Estimated by a model fitted to DFT

ML-HSE06 predicts that a complex of a vacancy on the silicon site and a K_i interstitial in quartz (SiO2) (P3221) (remark: shallow levels aren't counted) has a +1/0 charge-state transition energy above the VBM of 2.05 eV.
ML-estimated HSE06 gives Be on Zr's site next to Ga on Zr's site in Hf0.5Zr0.5O2 in hafnia's polar orthorhombic form, with Hf and Zr in alternate (001) planes a binding energy (positive if they attract) (Be_Zr(+1) + Ga_Zr(0) → Be_Zr–Ga_Zr(+1)) of 1.21 eV.
ML-HSE06 predicts that the nearest-neighbour pair of an extra C atom between lattice sites and Mg at a site normally held by Al in θ-Al2O3 (C2/m) has a binding energy when E_F lies at the conduction band's bottom of -0.73 eV.
surrogate HSE06 gives the N_O-Sc_Hf pair in polar orthorhombic HfO2 (remark: shallow levels aren't counted) a +3/+2 thermodynamic level (from VBM) of 1.34 eV.
estimated HSE06 gives Ba at a Zr site next to a Te_O substitution in monoclinic ZrO2 a neutral-state association energy of 2.67 eV.
ML-estimated HSE06 gives the C_Ga-In_Ga pair in zinc-blende GaAs a charge-conserving binding energy for C_Ga(+1) + In_Ga(0) → C_Ga–In_Ga(+1) of 0.15 eV.
ML-estimated HSE06 gives the nearest-neighbour pair of one Mn atom in an interstitial position and a vacancy left by a missing B atom in cubic BN a binding energy of the -1 complex of 6 eV.
ML-predicted HSE06 predicts that the 1NN complex of one Te atom in place of a host Ge atom with Te on the Ge sublattice in diamond-cubic Ge has a binding energy (positive if they attract) (Fermi level at the valence band's top) of -1.63 eV.
ML-HSE06 gives a nearest-neighbor pair of Zr in place of one Al atom and Sr substituting for Al in wurtzite AlN (P63mc) (remark: shallow levels aren't counted) a +2/+1 ionization level above the VBM of 0.37 eV.
ML-HSE06 gives the nearest-neighbour configuration of S occupying one Si site and an interstitial C atom in SiGe, ordered as zinc blende (the real alloy is random) (remark: shallow levels aren't counted) a transition level for +1/0 relative to the VBM of 0.01 eV.
ML-predicted HSE06 predicts that Ta occupying one In site in the first coordination shell of C on the In sublattice in zinc-blende InP has an energy lowering upon pairing, C_In(-1) + Ta_In(0) → C_In–Ta_In(-1) of 0.61 eV.
ML-HSE06 predicts that F substituting for C beside Br on the Si site in 4H-SiC (remark: shallow levels aren't counted) has a transition level below conduction band (+3/+2) of 2.6 eV.
ML-estimated HSE06 gives a complex of Se in place of one Si atom and an extra, interstitial Li atom in diamond cubic Si (remark: shallow levels aren't counted) a +1/0 charge-state transition energy above the VBM of 1.09 eV.
ML-estimated HSE06 predicts that Mg replacing a Mo atom next to a Nb_Mo substitution in bulk 2H-MoS2 (remark: shallow levels aren't counted) has a transition level for -3/-4 relative to the VBM of 1.37 eV.
surrogate HSE06 gives the nearest-neighbour configuration of a vacant Ga site and a single Mg atom replacing Ga in wurtzite GaN an energy lowering upon pairing, Mg_Ga(-1) + v_Ga(+1) → Mg_Ga–v_Ga(0) of 0.56 eV.
ML-HSE06 gives the 1NN complex of an extra H atom between lattice sites with the Fe_Zr substitutional defect in ZrSiO4 (I41/amd) (remark: shallow levels aren't counted) a ε(0/-1) referenced to the valence band edge of 3.57 eV.
ML-HSE06 predicts that a nearest-neighbor pair of a hydrogen interstitial and copper replacing a tin atom in rutile SnO2 has an energy gain upon Cu_Sn(-1) + H_i(+1) → Cu_Sn–H_i(0) of 1.25 eV.
ML-predicted HSE06 gives a nearest-neighbor pair of the In vacancy and Ga substituting for In in bixbyite In2O3 (remark: shallow levels aren't counted) a transition level above valence band (+2/+1) of 0.55 eV.
ML-estimated r2SCAN gives As atom at an interstitial site, q = +3 in TiO2 (anatase) a migration enthalpy of 1.46 eV.